Estimated by a model fitted to DFT

ML-predicted r2SCAN+rVV10 gives hexagonal Ti$_{2}$AlC (0001) covered by hexagonal Ti (0001) a work of separation (WoS) of 4.34 J m⁻².